These calculated values have been blurred a little, so none is exact.

We report the approximate r²SCAN with HSE06 band edges electron barrier height for a Dy/6H-SiC(0001) Schottky contact (remark: this method failed its lab check; 4f levels left out) as 0.7 eV.
The approximate r²SCAN with HSE06 band edges functional places the electron barrier height for a V3Si/InAlAs2(110) Schottky contact (remark: this method failed a lab check: a barrier's change between two contacts on one III–V crystal; this method failed a lab check: a barrier's change between two nitrides or other such compounds on Si or Ge) at 0.48 eV.
For Fd-3m LaRh2(111) on P63mc BeO(0001)A (remark: this method failed a lab check: a barrier's change between two metals on one substrate), the electron barrier height at the approximate r²SCAN+rVV10 with HSE06 band edges level of theory is 4.54 eV.
The electron barrier height obtained with approximate r²SCAN+rVV10 with HSE06 band edges for a TiC(100) [Fm-3m]/PbZrO3(001) [Pbam] stack (remark: this method failed a lab check: a barrier's change between two metals on one substrate) is about 1.35 eV.
Approximate r²SCAN+rVV10 with HSE06 band edges | a NiAl(110) [Pm-3m]/Ba3P4(010) [Fdd2] stack (remark: this method failed a lab check: a barrier's change between two metals on one substrate) | electron barrier height | 0.7 eV
With exchange and correlation described by approximate r²SCAN with HSE06 band edges, the electron barrier height for a Hf2Si/Si(001) Schottky contact, with interfacial O (remark: this method failed its lab check) is about 0.67 eV.
The approximate r²SCAN with HSE06 band edges prediction for the electron barrier height of Sc on AlN(10-10) (remark: this method failed its lab check) is about 2.22 eV.
As for Sc3Si5 on Si(111), with segregated C (remark: this method failed its lab check), the electron barrier height with approximate r²SCAN with HSE06 band edges comes out at 0.0 eV.
For a system consisting of ZrMo2 on 6H-SiC(000-1) (remark: this method failed its lab check), the approximate r²SCAN with HSE06 band edges electron barrier height is 1.53 eV.
Note on a V2H/diamond(001) Schottky contact (remark: this method failed its lab check): electron barrier height with approximate r²SCAN with HSE06 band edges is about 3.45 eV.
Here the electron barrier height for WS2 monolayer on a Pb(110) electrode (remark: this method failed a lab check: a barrier's change between two contacts, against spectra) is given by approximate r²SCAN+rVV10 with HSE06 band edges as about 0.52 eV.
Based on approximate r²SCAN+rVV10 with HSE06 band edges, the electron barrier height for Cmcm LaRh(001) on Pnma MoO3(100) (remark: this method failed a lab check: a barrier's change between two metals on one substrate) is estimated at about 0.2 eV.
When a PtSi(100) [Pnma]/GaN(10-10) [P6_3mc] stack (remark: this method failed a lab check: a barrier's change between two metals on one substrate) is treated with approximate r²SCAN+rVV10 with HSE06 band edges, the electron barrier height is about 1.12 eV.
